Output of a DFT surrogate for materials that may not exist.

We ran ML-HSE06 on triclinic SrAu2SiS4 (space group #2) and found that its linear birefringence is 0.265.